Formula, Theory, Remark, Formation energy [eV/atom]
amorphous Si48La32Y20 oxynitride with 39% N, ML-r²SCAN, a learned potential made the glass, -2.61